Estimated by a model fitted to DFT

Pm-3m SrMg(111) on P312 SrGeTeO6(0001) by estimated r²SCAN+rVV10 (remark: this method failed a lab check: work of separation) => work of separation 1.52 J/m²
Pt$_2$B (10$\bar{1}$0) on a Bi$_2$O$_3$ (010) substrate by estimated r²SCAN+rVV10 (remark: this method failed a lab check: work of separation) => work of separation 0.99 J/m²